| compound | theory | remark | electron barrier height [eV] |
|---|---|---|---|
| hexagonal V₂AlC(0001) deposited on cubic SrZrO₃(100) | ML-r2SCAN+rVV10 with HSE06 band edges | this method failed a lab check | 0.91 |
| cubic V(100) deposited on cubic Rb₂Se(110) | ML-r2SCAN+rVV10 with HSE06 band edges | this method failed a lab check | 0.13 |
| P63/mmc Pt2B(0001) on Fm-3m MgO(100) | ML-r2SCAN+rVV10 with HSE06 band edges | this method failed a lab check | 4.07 |
| cubic Co₂FeAl(110) deposited on tetragonal ZnSnSb₂(100) | ML-r2SCAN+rVV10 with HSE06 band edges | this method failed a lab check | 0.41 |
| cubic Al(110) deposited on orthorhombic LaFeO₃(110) | ML-r2SCAN+rVV10 with HSE06 band edges | this method failed a lab check | 1.12 |
| orthorhombic PtGe₂(101) deposited on cubic GeTe(100) | ML-r2SCAN+rVV10 with HSE06 band edges | this method failed a lab check | 0.43 |
| tetragonal Ti₅Se₄(110) deposited on tetragonal CuAlTe₂(001) | ML-r2SCAN+rVV10 with HSE06 band edges | this method failed a lab check | 1.18 |
| tetragonal HfSiS(001) deposited on orthorhombic Pb₃O₄(100) | ML-r2SCAN+rVV10 with HSE06 band edges | this method failed a lab check | -0.11 |
| orthorhombic ZrSi₂(010) deposited on hexagonal WS₂(0001) | ML-r2SCAN+rVV10 with HSE06 band edges | this method failed a lab check | 0.46 |
| hexagonal Ho(101̄0) deposited on hexagonal MoS₂(0001) | ML-r2SCAN+rVV10 with HSE06 band edges | this method failed a lab check; 4f levels left out | 0.56 |
| monoclinic Nb₆C₅(111̄) deposited on 6H SiC(0001)B | ML-r2SCAN+rVV10 with HSE06 band edges | this method failed a lab check | 0.84 |
| cubic HfRu(110) deposited on hexagonal CdS(0001)A | ML-r2SCAN+rVV10 with HSE06 band edges | this method failed a lab check | 0.13 |
| cubic Na(110) deposited on trigonal Ge₂Sb₂Te₅(0001) | ML-r2SCAN+rVV10 with HSE06 band edges | this method failed a lab check | -0.23 |
| cubic Ag(111) deposited on As₂Te₂Sr(0001) [R3̄m] | ML-r2SCAN+rVV10 with HSE06 band edges | this method failed a lab check | -0.09 |
| orthorhombic CaAg(001) deposited on trigonal SiO₂(101̄0) | ML-r2SCAN+rVV10 with HSE06 band edges | this method failed a lab check | 2.76 |
| tetragonal Hf₃Ge₂(100) deposited on cubic ZnS(110) | ML-r2SCAN+rVV10 with HSE06 band edges | this method failed a lab check | 1.15 |